Formula, Symmetry, Functional, Predicted onset above band gap [eV]
VSrTlS4, P2_1/m, ML-r2SCAN+rVV10 shifted to the HSE06 gap, 0.247
Re2O4Cl5, P1, ML-r2SCAN+rVV10 shifted to the HSE06 gap, 0.061
Ca4Na2RbB2F18, P-4m2, ML-r2SCAN shifted to the HSE06 gap, 0.101
VAc2Li12AsO17, P-1, ML-r2SCAN shifted to the HSE06 gap, 0.154
Sr2B2N3I, P2_1, ML-r2SCAN+rVV10 shifted to the HSE06 gap, 0.475
C6H8BrN3O2, P-1, ML-r2SCAN+rVV10 shifted to the HSE06 gap, 0.072
Zn2La2PAsO2, P4mm, ML-r2SCAN shifted to the HSE06 gap, 1.000
C15H14O4, P-1, ML-r2SCAN+rVV10 shifted to the HSE06 gap, 0.047
Ba4GeTeI2, P2/m, ML-r2SCAN+rVV10 shifted to the HSE06 gap, 0.109
C6H20O4Si, P-1, ML-r2SCAN+rVV10 shifted to the HSE06 gap, 0.376
Zn2CaSb3Br10F5, P-1, ML-r2SCAN shifted to the HSE06 gap, 0.108
CaRbI2Br, P4/mmm, ML-r2SCAN shifted to the HSE06 gap + spin-orbit coupling, 0.247